Importantly, the ML-estimated modulus of elasticity of B2Co0.9207Cu0.0093 is 336 GPa.

The ML-estimated Young's modulus of H27K2Li8P3 lies near 33.4 GPa.